# Approximate values from a learned model for real and hypothetical materials (not first-principles results)

Y5AgIr4 (P4/mmm) by ML-r2SCAN → elastic constant (C11) 171 GPa
SnTeO (P3) by ML-r2SCAN+rVV10 → elastic constant (C11) 76 GPa
Ba3Rh4Sn13 (Pm-3n) by ML-r2SCAN → elastic constant (C11) 123 GPa
Ca4CuZn3 (Pmm2) by ML-r2SCAN → elastic constant (C11) 49 GPa